At the ML-r²SCAN level, In3Ag8Pd12Pt26 [I4mm] shows a Debye temperature (Θ_D) of 257 K. According to ML-r²SCAN, Ti4WNi3 intermetallic [P4/mmm] has a Debye temperature (Θ_D) of 327 K. At the ML-r²SCAN level, Y2MgCu4Ga3 intermetallic [P-4m2] shows a Debye temperature (Θ_D) of 282 K. At the ML-r²SCAN level, TaSc2Pt intermetallic [Ama2] shows a Debye temperature (Θ_D) of 284 K.